The ML-estimated energy gap of Ba0.8Sn0.2Te is of order 1.82 electron volts.